A fitted model's guesses for possibly hypothetical materials (not first-principles results):

formula, space group, theory, bulk modulus K [GPa]
KAgNpS3, Cmcm, ML-r2SCAN, 32
Ti6MgSn, P-6m2, ML-r2SCAN, 103
Mo3S2, Pnma, ML-r2SCAN, 164
Cu3As, P-3, ML-r2SCAN, 116
Be2CdS3, Cc, ML-r2SCAN, 82
LiCaGa5Ge3Se12, R-3m, ML-r²SCAN+rVV10, 38
Pd2VO4, I41/amd, ML-r2SCAN, 107
Ag2HgSnSe4, I-42m, ML-r²SCAN+rVV10, 51
La2Au4ZnGa3, P-4m2, ML-r2SCAN, 100
Ba3TiO5, Immm, ML-r2SCAN, 94
La12Fe6Co8Cu4O5, P31m, ML-r²SCAN+rVV10, 85
Sr2IrInC, P4/mmm, ML-r2SCAN, 67